- Ru2B3/SiGe (001) interface: ML-r²SCAN with HSE06 band edges (remark: this method failed a lab check) electron barrier 0.68 eV
- tetragonal MgNi3Hg2 intermetallic [I4_1/amd]: ML-r²SCAN formation energy 0.04 eV/atom
- orthorhombic Rh4IrZn intermetallic [Pmmm]: ML-r²SCAN plasma frequency 5.43 eV
- Ge in Ni at 450 K: ML-r²SCAN free energy of segregation to grain boundaries -0.39 eV